Approximate values from a learned model for real and hypothetical materials (not calculations):

Zr3Ga2 on BAs(110) by ML-r2SCAN -> interfacial energy σ 0.07 J m-2
HfC/SiGe(110) stack by ML-r2SCAN -> interfacial energy σ 1.06 J m-2
Zr2Cu/AlSb(110) stack by ML-r2SCAN -> interfacial energy σ -0.05 J m-2
InBi on CdTe(001) by ML-r2SCAN -> interfacial energy σ 0.21 J m-2